Rough figures, taken from calculations and perturbed at random.

As for substitutional P on Ge or Si sites at the Ge/Si(111) interface (incorporated dose: 1.95x10^14 at/cm2), the energy relative to the main interface site (in place of Si, in the third atomic layer of Si) with approximate HSE comes out at about -0.03 eV.
Evaluating the energy relative to the main interface site (in place of Ge, in the second atomic layer of Ge) for substitutional Ga on Ge or Si sites at the Ge/Si(110) interface (incorporated dose: 1.59x10^14 at/cm2) with approximate HSE gives about 0.0 eV.
In this work, the energy relative to the main interface site (in place of Si, in the second atomic layer of Si0.75Ge0.25) for an interfacial Tl_Ge or Tl_Si defect in the Si₀.₇₅Ge₀.₂₅/Si(110) heterostructure (incorporated dose: 1.19x10^14 at/cm2) (remark: the alloy is an ordered stand-in) at the approximate HSE level is about 0.01 eV.
Approximate r²SCAN energy relative to the main interface site (as an interstitial, in the interior of GaN) for the AlN/GaN(0001) heterojunction with an interfacial H interstitial (incorporated dose: 2.85x10^14 at/cm2): about 0.0 eV.
If approximate r²SCAN is used for substitutional B on Ge or Si sites at the Ge/Si(111) interface (incorporated dose: 1.95x10^14 at/cm2), the resulting energy relative to the main interface site (in place of Si, in the third atomic layer of Si) is about 0.32 eV.
Note that the approximate HSE energy relative to the main interface site (in place of Si, in the interior of Si) for B in place of Si at the interface of GaP on Si(001) (1.69×10¹⁴ per cm²) is about 0.2 eV.
Result for Si incorporated on Ga or In sites at the In₀.₅Ga₀.₅P/GaAs(001) heterojunction interface (incorporated dose: 1.56x10^14 at/cm2), approximate HSE level, energy relative to the main interface site (in place of In, in the interior of In0.5Ga0.5P): -0.1 eV.
Density functional theory with approximate HSE puts the energy relative to the main interface site (in place of Si, in the second atomic layer of Si) for substitutional C on Ge or Si sites at the Ge/Si(110) interface (incorporated dose: 1.59x10^14 at/cm2) at 0.0 eV.
Method: approximate HSE; property: energy relative to the main interface site (in place of In, in the second atomic layer of In0.5Ga0.5As); structure: Ge in place of Ga or In at the interface of In0.5Ga0.5As on InP(001) (1.43×10¹⁴ per cm²); value: 0.0 eV.
In the case of an interstitial Na atom at the Si₀.₅Ge₀.₅-on-Ge(001) interface (incorporated dose: 1.55x10^14 at/cm2) (remark: the alloy is an ordered stand-in), the energy relative to the main interface site (as an interstitial, in the interior of Si0.5Ge0.5) from approximate r²SCAN is 0.00 eV.
The approximate HSE functional places the energy relative to the main interface site (as an interstitial, in the interface) for H_i at the Si/Si₀.₇₅Ge₀.₂₅(001) heterointerface (incorporated dose: 1.66x10^14 at/cm2) (remark: the alloy is an ordered stand-in) at -0.01 eV.
Approximate HSE puts the energy relative to the main interface site (in place of Si, in the interior of Si) for C in place of Ge or Si at the interface of Si0.75Ge0.25 on Si(001) (1.69×10¹⁴ per cm²) (remark: the alloy is an ordered stand-in) at about 0.05 eV.
Note that the approximate r²SCAN energy relative to the main interface site (as an interstitial, in the interior of Ge) for H as an interstitial at the interface of Ge on Si(110) (1.59×10¹⁴ per cm²) is about 0.0 eV.
For an interstitial F atom at the Si₀.₇₅Ge₀.₂₅-on-Si(110) interface (incorporated dose: 1.19x10^14 at/cm2) (remark: the alloy is an ordered stand-in), the approximate HSE energy relative to the main interface site (as an interstitial, in the interior of Si) is about 0.09 eV.
Within approximate r²SCAN, the energy relative to the main interface site (in place of Ge, in the second atomic layer of Si0.75Ge0.25) for an interfacial Mg_Ge or Mg_Si defect in the Si₀.₇₅Ge₀.₂₅/Si(110) heterostructure (incorporated dose: 1.19x10^14 at/cm2) (remark: another sort of site lies lower; the alloy is an ordered stand-in) comes to about -0.03 eV.
Based on approximate r²SCAN, the energy relative to the main interface site (in place of Ge, in the third atomic layer of Ge) for substitutional Bi on Ge or Si sites at the Si₀.₅Ge₀.₅/Ge(001) interface (incorporated dose: 1.55x10^14 at/cm2) (remark: the alloy is an ordered stand-in) is estimated at about 0.06 eV.
